# A fitted model's guesses for possibly hypothetical materials

ML-r²SCAN with HSE06 band edges run on ScGa on Si(111) (remark: this method failed a lab check) finished: electron Schottky barrier = 0.26 eV
ML-r2SCAN run on Mg15WSi16O48 (Cm), neutral O vacancy, O-rich finished: formation energy = 5.30 eV
ML-r²SCAN+rVV10 run on Ru5Sb3 (Pnma, orthorhombic) finished: shear modulus = 74 GPa
ML-r2SCAN run on letovicite (N3H13S2O8) finished: electronic dielectric constant = 2.34
an ML model of a learned potential run on amorphous As21Ge10Ga21S48 finished: ρ = 3.55 g cm⁻³
ML-r²SCAN+rVV10 run on NaCd2P2 (I4/mmm, tetragonal) finished: formation energy per atom = -0.19 eV atom⁻¹
ML-r2SCAN run on LiAl2NbN4 (P2_1, monoclinic), T = 300 K finished: lattice thermal conductivity κ_pure of isotopically pure material = 40 W m-1 K-1
ML-r²SCAN+rVV10 run on Ce3FeInS7 (P6_3, hexagonal), temperature: 300 finished: average lattice thermal conductivity κ_L at 300 K without isotope scattering (Boltzmann transport equation, r2SCAN) = 0.83 W m-1 K-1
ML-r²SCAN+rVV10 run on amorphous Ge20Sn11Te54Se15 (remark: a learned potential made the glass) finished: ρ = 5.43 g cm⁻³
ML-r2SCAN run on La2Ir3Sn5 (Ibam, orthorhombic) finished: shear modulus = 42.7 GPa
ML-HSE06 run on CoSbO4 (131) (Cmmm, orthorhombic), from the bulk band edges finished: ionization energy = 8.33 eV
ML-HSE06 run on HfVO4F (P4/n, tetragonal), Hf_i defect (remark: further charges may be stable) finished: trap level E_t − E_v (+1/0) = 3.74 eV